ML estimates for possibly hypothetical materials:

ML-DFT-HSE06 run on Co24Sb7MoO48 (No. 48) finished: predicted energy band gap = 1.80 eV
ML-DFT-HSE06 run on rubidium zirconium sulfide Rb4ZrS4 (No. 137) finished: predicted energy band gap = 3.97 eV
ML-DFT-HSE06 run on Y3SnCN (No. 164) finished: predicted energy band gap = 0.00 eV
ML-DFT-HSE06 run on Ag4MnGe2S7 (No. 9) finished: predicted energy band gap = 2.13 eV
ML-DFT-HSE06 run on copper zinc scandium sulfide CuZn2ScS4 (No. 166) finished: predicted energy band gap = 2.03 eV
ML-DFT-HSE06 run on Si3B3O9N (P-6c2) finished: predicted energy band gap = 7.01 eV
ML-DFT-HSE06 run on VSiAs (No. 146) finished: predicted energy band gap = 0.00 eV
ML-DFT-HSE06 run on PbGeS4 (No. 14) finished: predicted energy band gap = 2.39 eV